According to ML-r2SCAN, a Ga<sub>3</sub>Fe<sub>3</sub>Ge<sub>2</sub>(001) slab (space group P-1) has a surface energy of 1.01 J/m2.
According to ML-r2SCAN+rVV10, an AgRuLa<sub>4</sub>(311) slab (space group F-43m) has a surface energy of 1.04 J/m2.